Crystal & Theory & Remark & Result \\
\hline
amorphous Si58Zr32Al10 oxide & ML-r²SCAN & a learned potential made the glass & static relative permittivity ε_r 8 \\
TiH2 on BP(110) & ML-r²SCAN & - & areal energy density of the interface 1.3 J/m2 \\
GaAs1−xSbx (x = 0.8125)/In0.125Al0.75Ga0.125As0.1875Sb0.8125 heterostructure, strained to AlAs0.25Sb0.75 (001) & ML-HSE06 with spin–orbit coupling & this method failed a lab check & hole barrier from GaAs0.1875Sb0.8125 into In0.125Al0.75Ga0.125As0.1875Sb0.8125 0.3 eV \\
amorphous Al50La27Si23 oxide & ML-r2SCAN with HSE06's shift & a learned potential made the glass; this method failed a lab check & estimated Tauc bandgap E_g 6.3 eV \\